Output of a DFT surrogate (not simulated directly)

When Ac(IO3)3 (R-3) is calculated with ML-r2SCAN and r2SCAN+rVV10, the αel is 24.3 Å³ per formula unit.

We ran ML-r2SCAN+rVV10 shifted to the HSE06 gap on Cs2NaRhBr6 (P-3m1) and found that its refractive-index anisotropy at 589 nm is 0.0187.